Machine-learning estimates, not calculations

{"compound": "diamond cubic Si", "system": "chlorine interstitial complexed with gold at a substitutional site", "method": "ML-estimated HSE06", "pair binding energy (Au_Si^-1 + Cl_i^0 → (Au_Si–Cl_i)^-1, > 0 is attractive) [eV]": 1.43}
{"compound": "wurtzite GaN", "space_group": "P63mc", "system": "Cl on N's site next to Si on Ga's site", "method": "estimated HSE06", "pair binding energy (Cl_N^0 + Si_Ga^+1 → (Cl_N–Si_Ga)^+1, > 0 is attractive) [eV]": 0.13}